A fitted model's guesses for materials that may not exist (not simulated directly).

| formula | method | remark | work of separation [J/m²] |
|---|---|---|---|
| BL In4Te3S3 | ML-r2SCAN+rVV10 | this method failed a lab check | 0.277 |
| BL NbRuTe4 | ML-r2SCAN+rVV10 | this method failed a lab check | 0.372 |
| BL MnSb2F12 | ML-r2SCAN+rVV10 | this method failed a lab check | 0.279 |
| bilayer NiI2 | ML-r2SCAN+rVV10 | this method failed a lab check | 0.228 |
| BL NaGeCl4N12 | ML-r2SCAN+rVV10 | this method failed a lab check | 0.226 |
| BL InSiS3 | ML-r2SCAN+rVV10 | this method failed a lab check | 0.242 |
| bilayer Mo2AuS4 | ML-r2SCAN+rVV10 | this method failed a lab check | 0.391 |
| bilayer TaFeTe3 | ML-r2SCAN+rVV10 | this method failed a lab check | 0.334 |
| BL PtTe | ML-r2SCAN+rVV10 | this method failed a lab check | 0.712 |
| BL Ir2SbSe2 | ML-r2SCAN+rVV10 | this method failed a lab check | 0.579 |
| BL InHI2 | ML-r2SCAN+rVV10 | this method failed a lab check | 0.193 |
| BL MoMnTeO6 | ML-r2SCAN+rVV10 | this method failed a lab check | 0.541 |
| BL TiVS4 | ML-r2SCAN+rVV10 | this method failed a lab check | 0.345 |
| BL Nb2PtS4 | ML-r2SCAN+rVV10 | this method failed a lab check | 0.388 |
| bilayer VOBr2 | ML-r2SCAN+rVV10 | this method failed a lab check | 0.235 |
| BL LaSe2S | ML-r2SCAN+rVV10 | this method failed a lab check | 0.364 |
| bilayer Rb2IF(H2O) | ML-r2SCAN+rVV10 | this method failed a lab check | 0.414 |
| bilayer RbSiTe3 | ML-r2SCAN+rVV10 | this method failed a lab check | 0.266 |
| BL V2Te2O7F2 | ML-r2SCAN+rVV10 | this method failed a lab check | 0.795 |
| BL Na2MgSe2O6(H2O)2 | ML-r2SCAN+rVV10 | this method failed a lab check | 0.363 |
| BL ZrTiS4 | ML-r2SCAN+rVV10 | this method failed a lab check | 0.296 |
| BL Zr5P2Te4 | ML-r2SCAN+rVV10 | this method failed a lab check | 0.381 |
| bilayer VPS4 | ML-r2SCAN+rVV10 | this method failed a lab check | 0.246 |
| BL NiAs4Br | ML-r2SCAN+rVV10 | this method failed a lab check | 0.320 |